triclinic C$_{21}$H$_{21}$NO in P1 / ML-r2SCAN+rVV10 / m$_h$: 10.9 m0
orthorhombic SrGaS$_3$ in Cmmm / ML-r2SCAN meta-GGA / m$_h$: 1.46 m0
monoclinic Cs$_4$Tl$_2$Ag$_9$Br$_{15}$ in Pc / ML-r2SCAN+rVV10 / m$_h$: 1.67 m0
triclinic RbLaNpTiO$_7$ in P$\bar{1}$ / ML-r2SCAN meta-GGA / m$_h$: 29.8 m0